Machine-learning estimates, not calculations

NiAl(110) on TiSi2(010) (C49 structure) by surrogate r2SCAN+rVV10 (remark: this method has passed no lab check, and failed one on pairs that react) => work of separation 2.9 J/m²
Pmmn TaNi3(010) on R-3m Tl2O(0001) by surrogate r2SCAN+rVV10 (remark: this method failed a lab check: work of separation) => work of separation 1.8 J/m²
TaO2(100)/Pd3Sn(100) junction by surrogate r2SCAN+rVV10 => work of separation 1.6 J/m²
Os(0001)/BiOCl(001) stack by surrogate r2SCAN+rVV10 (remark: this method failed a lab check: a work of adhesion's change between two substrates) => work of separation 0.5 J/m²
P6/mmm LaGa2(0001) on Fm-3m CoSi2(110) by surrogate r2SCAN+rVV10 => work of separation 3 J/m²
Cr(110) on Nb2C(01−11) (anti-CdI2 structure) by surrogate r2SCAN+rVV10 (remark: this method has passed no lab check, and failed one on pairs that react) => work of separation 4.1 J/m²
ZrH2(101)/SrMg(111) junction by surrogate r2SCAN+rVV10 => work of separation 1.6 J/m²
Ar(111)/KBrO3(11-20) junction by surrogate r2SCAN+rVV10 => work of separation 0.1 J/m²